Estimated by a model fitted to DFT

We ran ML-predicted r2SCAN+rVV10 on a cubic Si(100)/orthorhombic ZnSb(001) stack and found that its separation work is 1.34 J m⁻².